Machine-learning estimates, not calculations

## polar orthorhombic HfO2, extra, interstitial manganese atom beside silicon replacing a hafnium atom
ML-estimated HSE06 results
remark: shallow levels aren't counted
E_C − ε(+5/+4): 5.17 eV